Surrogate-model predictions

crystal & system & theory & energy gain upon In_Ge(-1) + Sr_Ge(0) → In_Ge–Sr_Ge(-1) [eV] \\
\hline
quartz-type GeO2 & In_Ge-Sr_Ge pair & surrogate HSE06 & 0.92 \\